A fitted model's guesses for known or invented materials:

## BaGeO₃/KSb₀.₂₅Ta₀.₇₅O₃, pseudomorphic on NdScO₃(001)
an ML model of a dielectric-dependent hybrid+SOC results
remark: this method failed a lab check
hole barrier from the first layer into the second: 0.54 eV